Compound & Symmetry & System & Theory & Result \\
\hline
Sn₃S₂ & R32 & (011̄2) face & ML-BEEF-vdW, on RPBE's structures & BEEF-vdW-computed energy of adsorption for CO -0.17 eV \\
HfSc & P6₃/mmc & (101̄0) face & an ML model of the study of adsorption in HSE06 (starting from r2SCAN's structures) & H adsorption energy (HSE06) -1.19 eV \\
Cu₂₇Fe₄Mo & Pca2₁ & (110) face & ML-RPBE & C adsorption energy (RPBE) 2.60 eV \\
Pd₂RhFe₂ & C2/m & (201̄) face & ML-DFT (r2SCAN) & r²SCAN ΔE_ads(F) -0.79 eV \\